Surrogate-model predictions

- Cmcm ZrSi2(021) on R3c BiFeO3(11-20): ML-r2SCAN+rVV10 (remark: this method failed a lab check: work of separation) ideal work of separation 2.35 J/m²
- Be(0001) (P63/mmc)/InP(111)B (F-43m) interface: ML-r2SCAN+rVV10 (remark: this method failed a lab check: work of separation) ideal work of separation 1.64 J/m²
- PtS(100) (P42/mmc)/RbDyS2(0001) (R-3m) interface: ML-r2SCAN+rVV10 ideal work of separation 0.75 J/m²
- Nb4N5(001) (I4/m)/CaTe(100) (Fm-3m) interface: ML-r2SCAN+rVV10 (remark: this method failed a lab check: work of separation) ideal work of separation 0.73 J/m²
- Cu2CdSiTe4(001) (I-42m)/SmSF(001) (P4/nmm) interface: ML-r2SCAN+rVV10 ideal work of separation 0.41 J/m²
- Ni3P(100) (I-4)/C(0001) (P63/mmc) interface: ML-r2SCAN+rVV10 ideal work of separation 0.73 J/m²
- Ca(111)/Sn-terminated Zr2SnC(0001) interface: ML-r2SCAN+rVV10 (remark: this method has passed no lab check, and failed one on pairs that react) ideal work of separation 2.4 J/m²
- BeTe(110) (F-43m)/AgGaS2(101) (I-42d) interface: ML-r2SCAN+rVV10 ideal work of separation 0.35 J/m²
- Zr(0001)/B-terminated MgB2(10−14) interface: ML-r2SCAN+rVV10 (remark: this method has passed no lab check, and failed one on pairs that react) ideal work of separation 3.55 J/m²
- LiB3O5(100) (Pna21)/MnO2(100) (P42/mnm) interface: ML-r2SCAN+rVV10 ideal work of separation 1.34 J/m²
- Nd(0001) (P63/mmc)/AlP(111)A (F-43m) interface: ML-r2SCAN+rVV10 (remark: this method failed a lab check: work of separation) ideal work of separation 2.38 J/m²
- ZnAs2(100) (P21/c)/CaHBr(001) (P4/nmm) interface: ML-r2SCAN+rVV10 ideal work of separation 0.25 J/m²
- P-3m1 Ag2F(10-10) on Imma Zn2SnO4(001) [spinel (100)]: ML-r2SCAN+rVV10 (remark: this method failed a lab check: work of separation) ideal work of separation 1.85 J/m²
- TaP(001) (I41md)/Pt(110) (Fm-3m) interface: ML-r2SCAN+rVV10 ideal work of separation 5.63 J/m²
- BaAg5(11-21) (P6/mmm)/Fe3Al2Si4(010) (Cmcm) interface: ML-r2SCAN+rVV10 ideal work of separation 2.06 J/m²
- WC(10-10) (P-6m2)/As2Te3(100) (C2/m) interface: ML-r2SCAN+rVV10 (remark: this method failed a lab check: work of separation) ideal work of separation 0.66 J/m²
- Imm2 Cu2SnTe3(010) on Pm-3m RuAl(111): ML-r2SCAN+rVV10 ideal work of separation 2.71 J/m²
- MgB2(10-11) (P6/mmm)/BaSi2O5(100) (Pnma) interface: ML-r2SCAN+rVV10 (remark: this method failed a lab check: work of separation) ideal work of separation 0.39 J/m²
- ScSi(010) (Cmcm)/LiTl(100) (Pm-3m) interface: ML-r2SCAN+rVV10 ideal work of separation 1.44 J/m²
- R-3m RbTmO2(10-14) on R-3m BaGeF6(10-10): ML-r2SCAN+rVV10 ideal work of separation 0.63 J/m²
- Cr5B3(101) (I4/mcm)/FePt(001) (P4/mmm) interface: ML-r2SCAN+rVV10 ideal work of separation 5.75 J/m²
- PbS(110) (Fm-3m)/InVO4(011) (Cmcm) interface: ML-r2SCAN+rVV10 ideal work of separation 0.54 J/m²
- Be(0001) (P63/mmc)/Mg2Ge(111) (Fm-3m) interface: ML-r2SCAN+rVV10 (remark: this method failed a lab check: work of separation) ideal work of separation 1.14 J/m²
- NiSi(111) (Pnma)/Cs2SnCl6(110) (Fm-3m) interface: ML-r2SCAN+rVV10 (remark: this method failed a lab check: work of separation) ideal work of separation 0.92 J/m²
- Rb2O(111) (Fm-3m)/MoS2(0001) (R3m) interface: ML-r2SCAN+rVV10 ideal work of separation 0.41 J/m²
- TiGe2(010) (Fddd)/Nb3B2(110) (P4/mbm) interface: ML-r2SCAN+rVV10 ideal work of separation 3.81 J/m²
- ZrH2(101) (I4/mmm)/AgAuF4(100) (I4/mcm) interface: ML-r2SCAN+rVV10 (remark: this method failed a lab check: work of separation) ideal work of separation 4.31 J/m²
- Fd-3m YNi2(100) on Cmc21 Rb2Se3(010): ML-r2SCAN+rVV10 (remark: this method failed a lab check: work of separation) ideal work of separation 2.33 J/m²
- Ba2SnO4(001) (I4/mmm)/K3As(0001) (P63/mmc) interface: ML-r2SCAN+rVV10 ideal work of separation 0.44 J/m²
- Ti5Si3(10-10) (P63/mcm)/Th(110) (Fm-3m) interface: ML-r2SCAN+rVV10 ideal work of separation 2.85 J/m²
- Y(0001)/C49-structured TiSi2(111) interface: ML-r2SCAN+rVV10 (remark: this method has passed no lab check, and failed one on pairs that react) ideal work of separation 3.11 J/m²
- InTe(110) (Fm-3m)/HoMg(110) (Pm-3m) interface: ML-r2SCAN+rVV10 ideal work of separation 1.86 J/m²